Calculated results with some random noise added

## ferroelectric orthorhombic hafnium oxide, complex of a missing O atom and Mg substituting for Hf
approximate hybrid DFT (HSE06) results
pairing energy (Mg_Hf²⁻ + V_O⁺ → (Mg_Hf-V_O)⁻, isolated defects minus complex): 0.65 eV

## α-alumina [R-3c], complex of Zr substituting for Al and Si substituting for Al
approximate hybrid DFT (HSE06) results
remark: some electrons of Si_Al–Zr_Al(-3) may be the host's own; some electrons of Si_Al(-2) may be the host's own
pairing energy (Si_Al²⁻ + Zr_Al⁻ → (Si_Al-Zr_Al)³⁻, isolated defects minus complex): 1.3 eV

## 4H-silicon carbide, complex of a missing Si atom and Ga substituting for Si
approximate hybrid DFT (HSE06) results
remark: Ga_Si–v_Si can rearrange into a lower defect; v_Si can rearrange into a lower defect
pairing energy (Ga_Si⁻ + V_Si²⁻ → (Ga_Si-V_Si)³⁻, isolated defects minus complex): -0.78 eV